Neither calculated nor measured, every value below is a machine-learned model's estimate of what the named method would find. Some random noise has been added.

We report the surrogate DFT-HSE06 binding energy of the complex (isolated defects minus complex) for neutral defects for interstitial Cr next to interstitial Ti in diamond cubic Si (Fd-3m) as 1.43 eV.
This section concerns a substitutional In dopant complexed with the Cl interstitial (In_Si–Clᵢ) in Si, whose pair binding energy (> 0 is attractive) for neutral pair from neutral constituents in surrogate DFT-HSE06 is 0.98 eV.
The value we adopt for the surrogate DFT-HSE06 binding energy E_b for neutral defects (positive means attraction) of Ge-site As adjacent to Si-site Li (AsGe–LiSi) in zinc blende Si₀.₅Ge₀.₅ (an ordered alloy) is 1.8 eV.
Checked the surrogate DFT-HSE06 capture energy (drop in energy on adding one neutral interstitial to the neutral cluster) for a single Be4V defect in Si-I after capturing boron at an interstitial site and got 3.5 eV.
At the surrogate DFT-HSE06 level, the binding energy (positive if they attract) (between neutral defects) for the (Mo_Si + Zn_Si) complex in diamond cubic silicon (Fd-3m) is 0.56 eV.
Result for the complex formed when the W_i defect joins a vacant site bordered by two Mg in substitutional positions in diamond cubic elemental silicon (Fd-3m) (remark: all defects neutral), surrogate DFT-HSE06 level, stepwise interstitial binding energy: 2.9 eV.
For the sequential binding energy (energy with which the preformed neutral cluster holds one further neutral interstitial) of a cluster of four Be substituted next to a vacancy in α-germanium with interstitial zirconium attached, surrogate DFT-HSE06 yields about 2.5 eV.
Applied to an Ag–Mn defect pair (Ag_Si–Mn_Si) in diamond cubic Si, surrogate DFT-HSE06 gives the binding energy (positive if they attract) (between neutral defects) as 0.5 eV.
